Machine-learning estimates, not calculations

## I4/mcm Ta5Ge3(110) on P4/mmm MnPt(110)
ML-estimated r2SCAN+rVV10 results
ideal work of separation: 3.9 J/m2

## Fm-3m ScSb(100) on F-43m ThNiSn(100)
ML-estimated r2SCAN+rVV10 results
remark: this method failed a lab check: work of separation
ideal work of separation: 1.58 J/m2

## LaPt2 (110) [Fd-3m] on a CuGaSe2 (110) [I-42d] substrate
ML-estimated r2SCAN+rVV10 results
remark: this method failed a lab check: work of separation
ideal work of separation: 1.94 J/m2

## AgScSe2 (10-12) [P-3m1] on a KLaO2 (0001) [R-3m] substrate
ML-estimated r2SCAN+rVV10 results
ideal work of separation: 0.3 J/m2

## PdAs2 (110) [Pa-3] on a Cd (0001) [P6_3/mmc] substrate
ML-estimated r2SCAN+rVV10 results
ideal work of separation: 1.11 J/m2

## ScS (100) [Fm-3m] on an YZn (110) [Pm-3m] substrate
ML-estimated r2SCAN+rVV10 results
ideal work of separation: 1.26 J/m2

## P6/mmm TiB2(10-12) on F-43m YNiSb(100)
ML-estimated r2SCAN+rVV10 results
remark: this method failed a lab check: work of separation
ideal work of separation: 3.07 J/m2

## NbB2 (0001) [P6/mmm] on a LaMg3 (110) [Fm-3m] substrate
ML-estimated r2SCAN+rVV10 results
ideal work of separation: 3.36 J/m2

## Fm-3m TiN(100) on Fm-3m LiI(111)
ML-estimated r2SCAN+rVV10 results
remark: this method failed a lab check: work of separation
ideal work of separation: 0.47 J/m2

## Sb (0001) [R-3m] on a Fe2O3 (0001) [R-3c] substrate
ML-estimated r2SCAN+rVV10 results
remark: this method failed a lab check: work of separation
ideal work of separation: 0.75 J/m2

## Bi2Al4O9 (001) [Pbam] on a Ge (100) [Fd-3m] substrate
ML-estimated r2SCAN+rVV10 results
ideal work of separation: 0.81 J/m2

## P4/mmm MnPt(110) on P-3m1 AgScSe2(10-14)
ML-estimated r2SCAN+rVV10 results
remark: this method failed a lab check: work of separation
ideal work of separation: 1.64 J/m2

## C2/m TaTe2(20-1) on Pnma BiCuS2(001)
ML-estimated r2SCAN+rVV10 results
remark: this method failed a lab check: work of separation
ideal work of separation: 0.43 J/m2

## HfSi (001) [Pnma] on an InGaN2 (010) [Pmc2_1] [wurtzite (10-10)] substrate
ML-estimated r2SCAN+rVV10 results
remark: this method failed a lab check: work of separation
ideal work of separation: 2.22 J/m2

## Pt2Si (101) [I4/mmm] on a CoGe2 (110) [Cmce] substrate
ML-estimated r2SCAN+rVV10 results
ideal work of separation: 2.69 J/m2

## Pm-3m MgAu(110) on I-42m Ag2ZnSnS4(001)
ML-estimated r2SCAN+rVV10 results
remark: this method failed a lab check: work of separation
ideal work of separation: 0.97 J/m2